compound, symmetry, functional, shear modulus G [GPa]
Zn₃Te₂SeF₁₈, Pmma, ML-r2SCAN meta-GGA, 17
Sr6SbRu6RhO16, Cmme, ML-r2SCAN meta-GGA, 68
Ru3Au3Zn2, P-62m, ML-r2SCAN meta-GGA, 55
InCdAc, P6₃mc, ML-r2SCAN+rVV10, 35